Learned estimates of DFT results for real and hypothetical materials:

Q: What does ML-HSE06 + SOC give for the AlAs0.0625Sb0.9375/cadmium telluride heterojunction, pseudomorphic on CdTe(110) (remark: this method failed a lab check)?
A: The CBO (CdTe − AlAs0.0625Sb0.9375) is -0.22 eV.

Task: estimate the ML-HSE06 + SOC result for the Zn0.25Cd0.75Se/In0.1875Al0.8125As0.8125Sb0.1875 heterojunction, pseudomorphic on InP(001) (remark: this method failed a lab check).
Answer: CBO (In0.1875Al0.8125As0.8125Sb0.1875 − Zn0.25Cd0.75Se) 0.91 eV

Q: What does ML-HSE06 + SOC give for the Al0.625Ga0.375As/In0.6875Ga0.3125P heterojunction, pseudomorphic on Ge(001) (remark: this method failed a lab check)?
A: The CBO (In0.6875Ga0.3125P − Al0.625Ga0.375As) is -0.34 eV.

Task: estimate the ML-HSE06 + SOC result for the Zn0.9375Mg0.0625S/In0.0625Al0.9375P heterojunction, pseudomorphic on Zn0.9375Mg0.0625S(110) (remark: this method failed a lab check).
Answer: CBO (In0.0625Al0.9375P − Zn0.9375Mg0.0625S) -0.56 eV

Task: estimate the ML-HSE06 + SOC result for CdSe/Al0.375Ga0.625Sb on GaSb(001) (remark: this method failed a lab check).
Answer: CBO (Al0.375Ga0.625Sb − CdSe) 1.04 eV

Q: What does ML-HSE06 + SOC give for the gallium antimonide/MgS0.0625Se0.9375 heterojunction, pseudomorphic on GaSb(001) (remark: this method failed a lab check)?
A: The CBO (MgS0.0625Se0.9375 − GaSb) is 0.31 eV.

Task: estimate the ML-HSE06 + SOC result for the gallium arsenide/Al0.6875Ga0.3125P0.8125Sb0.1875 heterojunction, pseudomorphic on In0.25Al0.75As(001) (remark: this method failed a lab check).
Answer: CBO (Al0.6875Ga0.3125P0.8125Sb0.1875 − GaAs) 0.06 eV

Q: What does ML-HSE06 + SOC give for the GaAs0.375Sb0.625/magnesium selenide heterojunction, pseudomorphic on InP(110) (remark: this method failed a lab check)?
A: The CBO (MgSe − GaAs0.375Sb0.625) is 0.38 eV.

Task: estimate the ML-HSE06 + SOC result for the Si0.78125Ge0.125Sn0.09375/tin heterojunction, pseudomorphic on Si0.75Ge0.25(001) (remark: this method failed a lab check).
Answer: CBO (Sn − Si0.78125Ge0.125Sn0.09375) 0.17 eV

Task: estimate the ML-HSE06 + SOC result for the In0.0625Al0.0625Ga0.875P/Al0.75Ga0.25As0.5P0.5 heterojunction, pseudomorphic on GaAs(001) (remark: this method failed a lab check).
Answer: CBO (Al0.75Ga0.25As0.5P0.5 − In0.0625Al0.0625Ga0.875P) -0.07 eV

Task: estimate the ML-HSE06 + SOC result for the Hg0.5Cd0.5Se/Hg0.375Cd0.625Se heterojunction, pseudomorphic on InP(001) (remark: this method failed a lab check).
Answer: CBO (Hg0.375Cd0.625Se − Hg0.5Cd0.5Se) 0.13 eV

Task: estimate the ML-HSE06 + SOC result for Sn/Si0.21875Ge0.78125 on Si(001) (remark: this method failed a lab check).
Answer: CBO (Si0.21875Ge0.78125 − Sn) 0.07 eV